Approximate values: calculated results with some random noise added.

Note that the approximate HSE06 transition level below conduction band (+2/+1) for the vacancy–fluorine complex (V_O–F_O) in hexagonal lanthana (P-3m1, no. 164) is 1.51 eV.
Checked the approximate HSE06 transition level below conduction band (+1/-1) for the hydrogen–carbon complex (H_i–C_O) in bixbyite indium(III) oxide and got 0.00 eV.
In the case of interstitial H next to interstitial O in zinc-blende SiGe (F-43m, an ordered alloy), the transition level below conduction band (+1/-1) from approximate HSE06 is about 0.30 eV.
The transition level below conduction band (0/-3) that approximate HSE06 assigns to the hydrogen–vacancy complex (H_i–V_Si) in zircon-type ZrSiO4 (remark: the host may rearrange around v_Si–H_i(0)) is 3.17 eV.
In the approximate HSE06 description of C on N's site in wurtzite GaN (P63mc), the transition level below conduction band (+1/0) is 3.40 eV.
Q: What is the approximate HSE06 transition level below conduction band (-1/-3) for the fluorine–magnesium complex (F_i–Mg_Hf) in m-hafnia (remark: Mg_Hf–F_i(-1) can rearrange into a lower defect; Mg_Hf–F_i can rearrange into a lower defect)? A: about 3.9 eV.
Applied to the vacancy–scandium complex (V_N–Sc_Al) in w-aluminum nitride, approximate HSE06 gives the transition level below conduction band (0/-1) as 1.3 eV.
With exchange and correlation described by approximate HSE06, the transition level below conduction band (+1/0) for the hydrogen–germanium complex (H_i–Ge_C) in cubic diamond (carbon) (remark: Ge_C–H_i(0) is lower with its parts further apart) is 3.1 eV.
Going by approximate HSE06, the transition level below conduction band (0/-1) for interstitial F next to interstitial F in bixbyite In2O3 (Ia-3) (remark: F_i–F_i(0) can rearrange into a lower defect; F_i–F_i can rearrange into a lower defect) should be 1.6 eV.
For Al on Zr's site next to Ga on Hf's site in HfZrO4 (Pc, an ordered alloy) (remark: some electrons of Al_Zr–Ga_Hf(-4) may be the host's own; the host may rearrange around Al_Zr–Ga_Hf(-4)), we find the approximate HSE06 transition level below conduction band (-2/-4) to be 0.27 eV.
The approximate HSE06 result for the transition level below conduction band (-2/-3) of the vacancy–tungsten complex (V_O–W_Hf) in ordered Hf0.5Zr0.5O2 (Pc, no. 7, compositionally ordered alloy) (remark: some electrons of W_Hf–v_O(-3) may be the host's own) is 0.70 eV.
The approximate HSE06 data give the transition level below conduction band (0/-2) for the hydrogen–aluminum complex (H_i–Al_Si) in 4H-silicon carbide as 1.0 eV.
Going by approximate HSE06, the transition level below conduction band (0/-1) for the carbon–chlorine complex (C_i–Cl_C) in 4H-silicon carbide (remark: Cl_C–C_i(0) has rearranged away from the named sites; Cl_C–C_i(-1) has rearranged away from the named sites) should be 0.49 eV.
In the case of the magnesium–aluminum complex (Mg_Si–Al_Si) in 4H-silicon carbide, the transition level below conduction band (0/-1) from approximate HSE06 is about 2.31 eV.
Density functional theory with approximate HSE06 puts the transition level below conduction band (+2/+1) for Al on Hf's site next to Y on Hf's site in HfO2 (Pca21) (remark: the host may rearrange around Al_Hf–Y_Hf(+2); the host may rearrange around Al_Hf–Y_Hf(+1)) at 5.46 eV.
In the approximate HSE06 description of a magnesium substitutional on gallium in β-gallium(III) oxide (C2/m, no. 12), the transition level below conduction band (+1/0) is about 3.67 eV.
Estimated transition level below conduction band (-3/-4) for the vacancy–nitrogen complex (V_Al–N_O) in theta-aluminum oxide (remark: N_O–v_Al(-3) may not be converged; N_O–v_Al(-4) may not be converged; N_O–v_Al can rearrange into a lower defect) (approximate HSE06): 2.3 eV.
